compound & space group & method & formation energy per atom [eV atom⁻¹] \\
\hline
La$_2$FeCoAl$_4$ & Amm2, #38 & ML-r2SCAN & -0.36 \\
ScNi$_4$Ga & Cmmm, #65 & ML-PBEsol & -0.46 \\
In2Ga & Cmcm & ML-r2SCAN & 0.08 \\
In$_3$Nb$_2$O$_4$ & R-3m, #166 & ML-r²SCAN+rVV10 & -1.82 \\